Surrogate-model predictions for real and hypothetical materials (not simulated directly):

ML-DFT-r2SCAN run on Sc₁₂FeAs₂P₉ [P3m1] finished: modulus of rigidity = 63 GPa
ML-DFT-r2SCAN run on TaWS4 [P-6m2] finished: modulus of rigidity = 29.5 GPa
ML-DFT-r2SCAN run on SmIr2Si2 [P4/nmm] finished: modulus of rigidity = 73 GPa
ML-DFT-r2SCAN run on CaYIr₆B₄ [Pmmm] finished: modulus of rigidity = 133 GPa
ML-DFT-r2SCAN run on TbBO3 [R-3c] finished: modulus of rigidity = 55 GPa
ML-DFT-r2SCAN run on Zr2Al3Fe5Ge3Ir [R-3m] finished: modulus of rigidity = 81 GPa
ML-DFT-r2SCAN run on In2RhSe4 [Imma] finished: modulus of rigidity = 18.6 GPa
ML-DFT-r2SCAN run on Li₈RuO₆ [R-3] finished: modulus of rigidity = 65 GPa